SrCu$_4$Zn$_4$ in I4/m, tetragonal was studied in ML-r²SCAN, where its G equals 24.7 GPa. Within ML-r²SCAN, SrNiC in P31m, trigonal is found to have a G of 33.4 GPa. Within ML-r2SCAN+rVV10, Ba$_2$Y$_4$Hf$_8$Pa$_2$Se$_{29}$ in P$\bar{3}$, trigonal is found to have a G of 19.2 GPa. Within ML-r²SCAN, SrRh$_6$Ir$_3$As in P$\bar{6}$m2, hexagonal is found to have a G of 88 GPa. AcAl$_2$ in P6$_3$/mmc, hexagonal was studied in ML-r²SCAN, where its G equals 39.9 GPa. CsAgTeS$_3$ in P2$_1$/c, monoclinic was studied in ML-r²SCAN, where its G equals 9.4 GPa. Within ML-r2SCAN+rVV10, K₃SmSb₂ in Ibam is found to have a G of 7.0 GPa. Within ML-r²SCAN, Hf$_2$Hg in P6$_3$/mmc, hexagonal is found to have a G of 48.7 GPa.